Output of a DFT surrogate for materials that may not exist (not calculations):

[ML-r²SCAN] KNaAgSCl (space group Cmc2_1, No. 36): high-frequency dielectric constant ε∞ (r2SCAN) = 3.91
[ML-r²SCAN+U] CaSr3Mn4O12 (space group R-3m, No. 166) (remark: without LO-TO splitting): highest optical phonon frequency at Γ = 799 cm^-1
[ML-r²SCAN on a learned potential's paths] CoB4 (space group Pnnm), B migration by the vacancy mechanism, path: the easiest: diffusion energy barrier = 0.96 eV
[ML-r²SCAN] SrLaScO4 (space group Cc, No. 9), (110) face: valence band maximum below the vacuum level = 4.97 eV
[ML-r²SCAN] KTeO4 (space group P2_1/c, No. 14), at a temperature of 300 K: lattice thermal conductivity κl in the absence of isotopic disorder = 1.61 W m⁻¹ K⁻¹
[ML-r²SCAN] NdScNi (space group Pnma, No. 62): shear modulus = 19.0 GPa
[ML-HSE06 with spin–orbit coupling] In0.8125Al0.1875Sb/Hg0.5Zn0.25Mg0.25Te on GaSb(001) (remark: this method failed a lab check): barrier height for electrons going from the first layer to the second layer = -0.18 eV
[ML-r²SCAN+rVV10] a-ZnO–GeO2–WO3–In2O3 (39 mol% ZnO, 31.8 mol% GeO2, 26.7 mol% WO3, 2.6 mol% In2O3) (remark: a learned potential made the glass): Young's modulus E = 58 GPa